Machine-learning estimates, not calculations

When HgF2(100) (Fm-3m) covered by RhTe(10-11) (P63/mmc) is calculated with ML-r²SCAN+rVV10 (remark: this method failed a lab check: work of separation), the work of interfacial separation is 1.22 J/m². When Cd(0001) on Sr-ended SrHfO3(101) (orthorhombic perovskite structure) is calculated with ML-r²SCAN+rVV10 (remark: this method failed a lab check: a work of adhesion's change between two substrates), the work of separation (WoS) is 0.68 J/m². We ran ML-r²SCAN+rVV10 on I4/mmm TiGa3(001) on P4/nmm Ta2Se(001) and found that its work of interfacial separation is 1.04 J/m². We ran ML-r²SCAN+rVV10 on VH2(111) (Fm-3m) covered by Nb4AlC3(0001) (P63/mmc) and found that its work of interfacial separation is 3.74 J/m².